Approximate values from a learned model for materials that may not exist (not simulated directly).

[ML-r²SCAN] Tl2Pt(CN)4 (space group P21/c): hole mass = 1.8 m_0